{"compound": "Al0.125Ga0.875As0.625Sb0.375/In0.5625Ga0.4375As0.8125Sb0.1875 on GaAs0.9375P0.0625(001)", "method": "ML-HSE06 + SOC", "remark": "this method failed a lab check", "Ec(In0.5625Ga0.4375As0.8125Sb0.1875) - Ec(Al0.125Ga0.875As0.625Sb0.375) [eV]": -0.56}
{"compound": "Fm-3m InTe(111) on Fddd Ag2SeO4(001)", "method": "ML-r2SCAN+rVV10 with HSE06 band edges", "remark": "this method failed a lab check", "n-SBH [eV]": 0.37}
{"compound": "rhombohedral NaRhO2(0001)/orthorhombic Cu2MgSiS4(110)", "method": "ML-r2SCAN+rVV10 with HSE06 band edges", "Ev(NaRhO2) - Ev(Cu2MgSiS4) [eV]": 1.64}
{"compound": "BaSi2GeTeO6", "space_group": "C2/c", "method": "ML-r²SCAN", "high-frequency relative permittivity": 3.33}
{"compound": "amorphous SiO2/HfO2 with an oxide layer of 75% In and 25% V", "method": "ML-r²SCAN", "remark": "a learned potential made the glass; this method failed a lab check; the HfO2 is largely crystalline", "ΔVth [V]": -0.130}
{"compound": "amorphous SiO2/HfO2 with an oxide layer of 75% Zr and 25% Mg", "method": "ML-r²SCAN", "remark": "a learned potential made the glass; this method failed a lab check; the HfO2 is largely crystalline", "ΔVth [V]": -0.137}
{"compound": "Li4BeH6", "space_group": "Cc", "method": "ML-r²SCAN", "remark": "without LO-TO splitting", "ω_max(Γ) [1/cm]": 1793}
{"compound": "a-GaTmO3 on a GaN substrate", "method": "ML-r2SCAN with hybrid band edges", "remark": "a learned potential made the glass; this method failed a lab check; 4f levels left out", "conduction band offset (GaTmO3 relative to GaN) [eV]": 0.97}